A fitted model's guesses for known or invented materials (not calculations).

Calculations on Pd6H6CuN8O4 (space group No. 14) with ML-r2SCAN+rVV10 yield a lateral contraction ratio ν of 0.327.
With ML-DFT (r2SCAN), we obtain for Ag2GeSiS4 (space group No. 31) a DOS effective mass md* of the conduction band of 1.35 m₀.
With ML-DFT (r2SCAN), we obtain for VCo12Sb3 (space group No. 187) a DOS at the Fermi level of 0.81 per eV per atom.
Calculations on BaTiV2O8 (space group No. 164) with ML-DFT (r2SCAN) yield an estimated V(∂Eg^dir/∂V) of -1.10 eV.